Estimates, from a fitted model

Columns: ML-estimated Debye temperature [K]; ML-estimated enthalpy of formation from the elements [eV atom⁻¹]; ML-estimated bulk modulus [GPa]; ML-estimated average volume per atom [Å^3]; ML-estimated thermal conductivity κ [W/m·K]
Ni4Sn4.2Sb7.8 [Im-3]: 241 -0.24 76 23 23.1
CoTi4Al8: 569 -0.45 120 15.6 15.0
CeAlPO0.96F0.04: 354 -2.30 90 18.2 2.95
ErSi2Ni3: 418 -0.75 150 13.8 18.0
Co0.25Cu0.75P4O11: 441 -2.20 43 12.4 3.88
Sn0.06Pb0.94: 105 -0.02 42 30 18.0
AlNi2Mo: 325 -0.29 190 12.7 18.3
Ti0.9C0.1O2: 591 -3.10 170 11.3 3.69